Approximate values from a learned model for known or invented materials:

crystal & symmetry & theory & remark & maximum zone-center phonon frequency (no LO-TO splitting) [cm^-1] \\
\hline
GdY$_7$O$_{12}$ & No. 6 & ML-r2SCANh & without LO-TO splitting & 599 \\